According to ML-DFT (r2SCAN), crystalline OsW on amorphous Al2O3 with 4.5 O/nm² between them (remark: a learned potential made the glass) has an unrelaxed work of separation of 1.97 J/m².

At the ML-hybrid DFT (HSE06) level, La10MgTi7O30 (P3) shows an estimated bandgap of 4.41 eV.

According to ML-DFT (r2SCAN), Mn₂Hg₄O(NO₃)₆ (Fd-3m) has an estimated bandgap of 1.38 eV.

According to ML-r²SCAN+rVV10, the 1L ZrNCl/Pd(111) interface has an unrelaxed work of separation W_sep of 0.49 J/m².

According to ML-DFT (r2SCAN), CsNaAl2H8 (P-1) (at 300 K) has a monoisotopic lattice thermal conductivity of 1.11 W/(m K).

At the ML-hybrid DFT (HSE06) level, GeTaO₄ (Fmm2) shows a high-frequency dielectric constant of 4.46.

At the ML-r²SCAN+rVV10 level, an orthorhombic Ag₂GeO₃(001)/cubic CoSb₃(110) stack, fit 2 (remark: this method failed a lab check) shows a work of separation per unit area of 1.75 J/m².

At the ML-hybrid DFT (HSE06) level, SnNbO₃N (P2₁) (remark: without LO-TO splitting) shows a highest-frequency Γ mode without LO–TO splitting of 896 cm-1.

At the ML-hybrid DFT (HSE06) level, H at an interstitial site (Hᵢ) in HfSnO₄ (Cmmm) (remark: further charges may be stable) shows a (+/0) level relative to the valence band maximum of 4.04 eV.

At the ML-DFT (r2SCAN) level, the A-site-ordered spinel LiGaCr₄S₈(1 0 0) surface shows a surface energy σ of 0.72 J/m².

According to ML-TASK, Mg₆P₃N (Ia-3) has an estimated bandgap of 2.64 eV.

According to ML-hybrid DFT (HSE06), CoIrF₆ (R-3) has a high-frequency dielectric constant of 2.87.

At the ML-DFT (r2SCAN) level, the (11-26) surface of Ti5Au2C3 (R-3m) shows an electron work function of 3.74 eV.

According to ML-DFT (r2SCAN), ordered Sn₀.₁₂₅Ge₀.₇₅Si₀.₁₂₅ (I-42m) has a direction-averaged phonon thermal conductivity of the isotopically pure crystal at 300 K from the Boltzmann transport equation with r2SCAN of 37 W/(m K).

At the ML-r²SCAN with HSE06's shift level, melt-quenched amorphous SiYCaOx (Si:Y:Ca = 49:32:19) (remark: a learned potential made the glass; this method failed a lab check) shows an estimated Tauc band gap of 6.30 eV.

According to an ML model of a learned potential, amorphous Ga18Se82 has a specific mass of 4.31 g cm⁻³.

At the ML-DFT (r2SCAN) level, Ag₂CuGeTe₄ (I-4) shows an elastic shear modulus of 12.2 GPa.

According to ML-DFT (r2SCAN), a neutral missing O atom (VO) in SrSm₂O₄ (strontium samarium oxide) (Fd-3m) (O-rich chemical potentials) has a formation energy E_f of 6.86 eV.

At the ML-r²SCAN+rVV10 level, the (041) surface of CsBiZnSe3 (Cmcm) shows a surface energy σ of 0.37 J/m².

At the ML-PBEsol+U level, ErMnO₃ (erbium manganite) (Pnma) shows a high-frequency dielectric constant of 6.20.

At the ML-hybrid DFT (HSE06) level, Pr₃Zr₃C₈ (P2₁/c) (remark: 4f levels left out) shows an estimated bandgap of 0.00 eV.

According to an ML model of the study of a defect (r²SCAN, against HSE06's band edges), Si on Ga's site in MgGa4As4Se (R3m) (remark: further charges may be stable) has a defect formation enthalpy at mid-gap EF under the growth conditions most favourable to the defect of 0.07 eV.

At the ML-DFT (r2SCAN) level, melt-quenched amorphous YAlSiOx (Y:Al:Si = 45:44:11) (remark: a learned potential made the glass) shows an estimated E_gap (incl. tail states) of 4.33 eV.

According to ML-DFT (r2SCAN), the TiPt₃Ni₂(0001) surface (P-3m1) has an electron work function of 4.93 eV.